ML-r2SCAN meta-GGA predicts that SrLa2IrO6 [Ibca, #73] has a pressure coefficient of the band gap dE_g/dP of -7 meV/GPa.
ML-r2SCAN meta-GGA predicts that Fr2TiF6 [P-3m1] has a pressure coefficient of the band gap dE_g/dP of 5 meV/GPa.
ML-r2SCAN meta-GGA predicts that Mg3CrN4 [Pbca, #61] has a pressure coefficient of the band gap dE_g/dP of 11 meV/GPa.
ML-r2SCAN+U gives Li8CoO6 [P63cm, #185] a pressure coefficient of the band gap dE_g/dP of -12 meV/GPa.
ML-r2SCAN+U predicts that P4Mo2O13 [P1, #1] has a pressure coefficient of the band gap dE_g/dP of 15 meV/GPa.
ML-r2SCAN+rVV10 gives MgGaAlTe4 [I-4, #82] a pressure coefficient of the band gap dE_g/dP of -87 meV/GPa.
ML-r2SCAN meta-GGA gives BaK2NiF6 [P21/c, #14] a pressure coefficient of the band gap dE_g/dP of 13 meV/GPa.
ML-r2SCAN+rVV10 predicts that BaSrF4 [P4/nmm] has a pressure coefficient of the band gap dE_g/dP of 45 meV/GPa.
ML-r2SCAN+rVV10 gives Ca2ZnP2 [Ibam, #72] a pressure coefficient of the band gap dE_g/dP of -33 meV/GPa.
ML-r2SCAN meta-GGA predicts that Cs4NbI3F12 [P1, #1] has a pressure coefficient of the band gap dE_g/dP of -22 meV/GPa.
ML-r2SCAN meta-GGA gives AlO(OH) [Pmn21, #31] a pressure coefficient of the band gap dE_g/dP of 76 meV/GPa.
ML-r2SCAN meta-GGA predicts that C17H17N3OS [P-1, #2] has a pressure coefficient of the band gap dE_g/dP of -82 meV/GPa.
ML-r2SCAN+rVV10 gives C8H12O4S [P21, #4] a pressure coefficient of the band gap dE_g/dP of -80 meV/GPa.
ML-r2SCAN meta-GGA gives SrCa4(SbO4)3F [P63, #173] a pressure coefficient of the band gap dE_g/dP of 52 meV/GPa.
ML-r2SCAN+rVV10 predicts that Sr2CaMgS4 [P2/m, #10] has a pressure coefficient of the band gap dE_g/dP of -41 meV/GPa.
ML-r2SCAN meta-GGA gives RbSiAuCN2 [Pmmn, #59] a pressure coefficient of the band gap dE_g/dP of -163 meV/GPa.
ML-r2SCAN meta-GGA predicts that CsNH2SeO3 [P21/c] has a pressure coefficient of the band gap dE_g/dP of 101 meV/GPa.
ML-r2SCAN meta-GGA gives Ti2Pt2GeSi [Pm, #6] a pressure coefficient of the band gap dE_g/dP of 5 meV/GPa.
ML-r2SCAN meta-GGA gives Hf2NiRuSb2 [I-42d, #122] a pressure coefficient of the band gap dE_g/dP of 0 meV/GPa.
ML-r2SCAN+rVV10 gives LaPSe3O [P-1, #2] a pressure coefficient of the band gap dE_g/dP of -122 meV/GPa.
ML-r2SCAN+rVV10 predicts that Sr3LaN3 [Cc, #9] has a pressure coefficient of the band gap dE_g/dP of 0 meV/GPa.
ML-r2SCAN+rVV10 gives C11H9BrP2O2 [P-1, #2] a pressure coefficient of the band gap dE_g/dP of -113 meV/GPa.
ML-r2SCAN meta-GGA gives BaSrNb6Se2O21 [R-3, #148] a pressure coefficient of the band gap dE_g/dP of 10 meV/GPa.
ML-r2SCAN+rVV10 gives CrS2 [P-1, #2] a pressure coefficient of the band gap dE_g/dP of -54 meV/GPa.